Estimated by a model fitted to DFT

* diamond cubic Si, Sr on Si's site next to interstitial F: estimated HSE06 binding energy (positive if they attract) (Fermi level at mid-gap) 1.45 eV